Surrogate-model predictions

When substitutional C on the Hf sublattice next to Re in place of one Hf atom in HfZrO4 in Pc (an ordered alloy) is calculated with estimated HSE06, the binding energy of the neutral pair is 0.49 eV.

When the 1NN complex of a single Ti atom replacing C with Sn on the C sublattice in 4H-SiC in P63mc is calculated with ML-HSE06 (remark: shallow levels aren't counted), the ε(+3/+2) − E_V is 0.15 eV.